Rough figures, taken from calculations and perturbed at random

ferroelectric orthorhombic hafnium dioxide, tantalum–strontium complex (Ta$_\text{Hf}$–Sr$_\text{Hf}$) | approximate HSE (remark: some electrons of Sr_Hf–Ta_Hf(-4) may be the host's own) | pairing energy (positive means attraction) for Sr$_\text{Hf}^{2-}$ + Ta$_\text{Hf}^{2-}$ -> (Sr$_\text{Hf}$–Ta$_\text{Hf}$)$^{4-}$ 0.42 eV